These calculated values have been blurred a little, so none is exact.

Within the approximate r²SCAN+rVV10 with HSE06 band edges approximation, the electron barrier height for Pm-3m VTc(110) on I-42d CdSnP2(110) (remark: this method failed a lab check: a barrier's change between two metals on one substrate) takes the value 0.03 eV.
The electron barrier height for Fm-3m Pd (111)/Fd-3m Lu2Sn2O7 (110) (remark: this method failed a lab check: a barrier's change between two metals on one substrate), according to approximate r²SCAN+rVV10 with HSE06 band edges, is about 1.7 eV.
In approximate r²SCAN with HSE06 band edges, the electron barrier height associated with the TiNi2Ga–SiGe (001) interface (remark: this method failed its lab check) is 0.3 eV.
The approximate r²SCAN with HSE06 band edges electron barrier height for the Hf2Si–ZnO (0001) interface (remark: this method failed its lab check) is about -0.31 eV.
Approximate r²SCAN with HSE06 band edges | the La4Rh3–InGaP2 (001) interface (remark: this method failed its lab check) | electron barrier height | about 0.6 eV
For the Zr2Rh–diamond (001) interface (remark: this method failed its lab check), the electron barrier height at the approximate r²SCAN with HSE06 band edges level of theory is 4.08 eV.
Evaluating the electron barrier height for the VRh–CdSe (10-10) interface (remark: this method failed its lab check) with approximate r²SCAN with HSE06 band edges gives 0.0 eV.
If approximate r²SCAN+rVV10 with HSE06 band edges is used for P6_3/mmc Zr (0001)/Fm-3m Li2O (111) (remark: this method failed a lab check: a barrier's change between two metals on one substrate), the resulting electron barrier height is about 2.64 eV.
Here the conduction band offset of Hf0.6Ta0.4O2.2 with respect to GaN for amorphous Hf0.6Ta0.4O2.2 on GaN (remark: a learned potential made the glass; this method failed a lab check: barrier for electrons) is given by approximate r²SCAN with hybrid band edges as 1.89 eV.
Within the approximate r²SCAN+rVV10 with HSE06 band edges approximation, the electron barrier height for the YF3 (010) (β-YF3 type)–Au (111) interface takes the value about 4.54 eV.
With the approximate r²SCAN+rVV10 with HSE06 band edges functional, the electron barrier height for Ta (110)/ML PtSe2 (remark: the sheet didn't stay whole; this method failed a lab check: a barrier's change between two contacts, against spectra) works out to about 1.98 eV.
Here the electron barrier height for Fm-3m TaC (100)/Pca2_1 ZrO2 (100) (remark: this method failed a lab check: a barrier's change between two metals on one substrate) is given by approximate r²SCAN+rVV10 with HSE06 band edges as 1.10 eV.
What does approximate r²SCAN with HSE06 band edges give for the electron barrier height of the LaTe–SiGe (001) interface (remark: this method failed its lab check)? 0.83 eV.
For the conduction band offset of Si0.7Ta0.3O1.31N0.56 with respect to GaN for amorphous Si0.7Ta0.3O1.31N0.56 on GaN (remark: a learned potential made the glass; this method failed a lab check: barrier for electrons), the approximate r²SCAN with hybrid band edges value is about 1.93 eV.
